In0.75Ga0.25As/Al0.875Ga0.125As0.3125Sb0.6875 on GaSb(001) by ML-HSE06+SOC (remark: this method failed a lab check) -> valence band offset of In<sub>0.75</sub>Ga<sub>0.25</sub>As with respect to Al<sub>0.875</sub>Ga<sub>0.125</sub>As<sub>0.3125</sub>Sb<sub>0.6875</sub> -0.05 eV
a-(SiO<sub>2</sub>)<sub>0.684</sub>(Ta<sub>2</sub>O<sub>5</sub>)<sub>0.211</sub>(Al<sub>2</sub>O<sub>3</sub>)<sub>0.105</sub> by ML-DFT-HSE06 (remark: a learned potential made the glass) -> predicted energy gap including band tails 4.96 eV
a-(SiO<sub>2</sub>)<sub>0.802</sub>(Li<sub>2</sub>O)<sub>0.168</sub>(Ta<sub>2</sub>O<sub>5</sub>)<sub>0.03</sub> by ML-r2SCAN+rVV10 (remark: a learned potential made the glass) -> density ρ 2.63 g cm⁻³
Sr<sub>14</sub>Sn<sub>3</sub>P<sub>12</sub> in R3, (10-17) surface by ML-r2SCAN+rVV10 -> VBM depth below vacuum 3.32 eV
CrRu<sub>3</sub> in R-3, (02-21) surface by ML-RPBE -> RPBE adsorption energy of N -1.09 eV
MgAl<sub>2</sub>TeO<sub>6</sub> in C2/c, (110) surface by ML-DFT-r2SCAN -> surface energy σ 0.99 J/m^2
Tb<sub>3</sub>ONSe<sub>2</sub> in C2/m, magnesium substitutional on terbium (MgTb) by ML-DD-RSH-CAM (remark: further charges may be stable; 4f levels left out) -> (−1/0) charge transition level above the VBM 0.77 eV
As<sub>4</sub>O<sub>6</sub> in P6<sub>3</sub>/mmc by ML-HSE06, on the structure from r2SCAN -> HSE06 electronic dielectric constant 3.13
Ti<sub>3</sub>CrPd<sub>12</sub> in P4/mmm by ML-DFT-r2SCAN -> bulk modulus K 187 GPa
CdAlSbS in R3m, magnesium substitutional on aluminum (MgAl) by ML-DFT-HSE06 (remark: further charges may be stable) -> (−1/0) charge transition level above the VBM 0.07 eV
Ca<sub>3</sub>Yb<sub>3</sub>Gd<sub>8</sub>C<sub>10</sub>Br<sub>3</sub>Cl<sub>10</sub> in I-4m2 by ML-DFT-r2SCAN -> intraband plasma frequency 0.86 eV
Sc<sub>6</sub>GaAl<sub>2</sub> in P4<sub>2</sub>/mnm by ML-DFT-PBEsol -> predicted band gap 0.00 eV